Estimated by a model fitted to DFT

When Hf(0001) on top of AlN(11−20) is calculated with surrogate r2SCAN+rVV10 (remark: this method failed its lab check), the work of separation is 2.7 J/m^2. When W(110) on Ga2O3(11−20) (corundum structure) is calculated with surrogate r2SCAN+rVV10 (remark: this method failed a lab check: a work of adhesion's change between two substrates), the work of separation is 2.6 J/m^2. We ran surrogate r2SCAN+rVV10 on rhombohedral MoS2(0001) on hexagonal CuI(10-10) and found that its work of separation is 0.2 J/m^2. When orthorhombic ZrPtGe(101) on cubic ScS(100) is calculated with surrogate r2SCAN+rVV10, the work of separation is 1.7 J/m^2.